Machine-learning estimates for possibly hypothetical materials (not first-principles results)

We ran ML-r2SCAN on AgFeZnAl₃Sc₆ (P2₁/m) and found that its plasma energy is 2.46 eV.
We ran ML-r2SCAN on the Mg-Ni-Rh compound Mg₂NiRh (P4/mmm) and found that its plasma energy is 5.30 eV.
When TbAuAl2 (Cmcm) is calculated with ML-r2SCAN, the plasma energy is 3.86 eV.
When the Li-Ag compound LiAg₄ (I4/m) is calculated with ML-r2SCAN, the r2SCAN plasma frequency is 7.86 eV.
We ran ML-r2SCAN on the Zr-W-In compound Zr₂WIn (P4/mmm) and found that its plasma energy is 4.02 eV.
We ran ML-r2SCAN on GaPt2Mo3 (Pmc21) and found that its plasma energy is 3.42 eV.
When strontium iron titanium oxide (Sr₃FeTiO₇) (Pmmm) is calculated with ML-r2SCAN+U, the plasma energy is 1.89 eV.
When the Hf-Ti-Zn-Pd compound HfTi₅Zn₂Pd₄ (C2/m) is calculated with ML-r2SCAN, the plasma energy is 2.34 eV.
When the La-Co compound LaCo₃ (P6₃/mmc) is calculated with ML-r2SCAN, the plasma energy is 2.54 eV.
We ran ML-r2SCAN+rVV10 on Ni₁₅TiMg₄Ge₃S₁₄ (P4/mmm) and found that its plasma energy is 1.73 eV.
When lithium palladium hydride (LiPdH₂) (P4/mmm) is calculated with ML-r2SCAN, the plasma energy is 6.67 eV.
When barium yttrium gold silicide (BaYAuSi₃) (Fmmm) is calculated with ML-r2SCAN, the plasma energy is 2.88 eV.